Estimates, from a fitted model

For each compound: ML-estimated melting temperature [K]; ML-estimated bulk modulus [GPa]
KAsS3 (C2/m) = 679 15.0
Ca2SnSe4 (Pnma) = 1330 35.8
Cs3GdI6 = 914 10.8
Mg0.89Cu0.11B2 = 1858 144
ErInGa = 1409 72
LuGaRu = 1585 126
Eu3Y2Al3Cd2 = 1167 42.1
Nb4.77S0.1Se3.9 (I4/m) = 1820 114
Na3CeBr6 = 830 18.2
Tb6Eu23 = 1092 13.2
MnNi2 = 1562 149
SbScO3 = 1449 59
RhClO = 1100 41.0
Li3Br = 772 18.3
KAs5 = 671 16.4
Cs3ScI6 (Fm-3m) = 934 10.9
K12As4S13 = 867 17.7
Zn2Ge = 789 71
Ta2B6PbH4 = 1248 104
PtBr4 (Pbca) = 486 15.5
SrGe4Se3S6 = 995 28.6
AsF3 = 299 9.1
La2Si = 1659 49.1
NaMgBr3 = 765 23.0
BaZrTl2S4 = 1325 34.9
Tl9SbSe6 = 720 23.2
GaFeCuO4 (Fd-3m) = 1560 172
Cu0.94Ga0.06 = 1237 140
Ta0.99Mn0.01 = 3107 199
BRh (Pnma) = 2000 268
Sb6Te7 = 857 38.2
HfZn0.4Tl1.6 = 1286 91